Estimated by a model fitted to DFT

| Formula | Method | Work of separation [J/m²] |
|---|---|---|
| Re(0001)/Nb3Au(111) | ML-predicted r2SCAN+rVV10 | 4.47 |